Calculated results with some random noise added

approximate HSE06 run on monoclinic HfO2, Zr_Hf substitution next to a Hf vacancy (remark: the host may rearrange around Zr_Hf–v_Hf(0); the host may rearrange around v_Hf(0)) finished: binding energy, neutral complex from neutral partners = 0.39 eV
approximate HSE06 run on α-quartz SiO2, one O atom in an interstitial position next to substitutional P on the Si site finished: binding energy when E_F lies at mid-gap = 2.08 eV
approximate HSE06 run on cubic Y2O3, Si_Y-Si_Y pair (remark: the host may rearrange around Si_Y–Si_Y(-2)) finished: binding energy (positive if they attract) (Si_Y(-1) + Si_Y(-1) → Si_Y–Si_Y(-2)) = 0.54 eV
approximate HSE06 run on SiGe, ordered as zinc blende (the real alloy is random), As in place of one Si atom next to P replacing a Ge atom (remark: As_Si–P_Ge can rearrange into a lower defect) finished: complex binding energy with E_F at mid-gap = -0.93 eV
approximate HSE06 run on hexagonal GaN, magnesium on the gallium site beside substitutional indium on the gallium sublattice finished: binding energy (positive if they attract) (In_Ga(0) + Mg_Ga(-1) → In_Ga–Mg_Ga(-1)) = -0.49 eV
approximate HSE06 run on bixbyite In2O3, complex of N occupying one O site and Zn occupying one In site at nearest-neighbour separation finished: binding energy (positive if they attract) (N_O(+3) + Zn_In(-1) → N_O–Zn_In(+2)) = 2.43 eV
approximate HSE06 run on InGaZnO4 in P2/m, substitutional N on the O sublattice beside Al replacing a Ga atom, an ordered alloy finished: binding energy (positive if they attract) (Al_Ga(0) + N_O(0) → Al_Ga–N_O(0)) = -0.1 eV
approximate HSE06 run on monoclinic ZrO2, N on O's site next to Sr on Zr's site finished: energy released by the reaction N_O(-1) + Sr_Zr(-2) → N_O–Sr_Zr(-3) = -0.79 eV
approximate HSE06 run on 4H-SiC, complex of substitutional As on the Si sublattice and Be at a Si site finished: complex binding energy for total charge -1 = 0.97 eV
approximate HSE06 run on zircon-type HfSiO4, Y on the Hf sublattice as a nearest neighbour of one Ti atom in place of a host Hf atom finished: binding energy evaluated at the conduction band's bottom = -0.63 eV
approximate HSE06 run on zinc-blende GaAs, Cu-on-Ga substitution and substitutional In on the Ga site on neighbouring sites finished: binding energy (positive if they attract) (Cu_Ga(-2) + In_Ga(0) → Cu_Ga–In_Ga(-2)) = 0.19 eV
approximate HSE06 run on cuprite Cu2O, vacancy on the Cu sublattice next to N substituting for O (remark: the host may rearrange around v_Cu(0)) finished: neutral binding energy = 0.66 eV